Estimated by a model fitted to DFT

## Ibam SiS2(100) on I4122 CdAs2(110)
ML-estimated r²SCAN+rVV10 results
work of interfacial separation: 0.26 J/m2

## monoclinic TaTe2(20-1) on top of CuAu-type NbIr(101)
ML-estimated r²SCAN+rVV10 results
work of interfacial separation: 1.51 J/m2

## tetragonal Mo3B2(100) on top of CsCl-type HoMg(110)
ML-estimated r²SCAN+rVV10 results
work of interfacial separation: 3.56 J/m2

## I4/mcm Mo2B(001) on F-43m BeTe(100)
ML-estimated r²SCAN+rVV10 results
remark: this method failed a lab check: work of separation
work of interfacial separation: 2.71 J/m2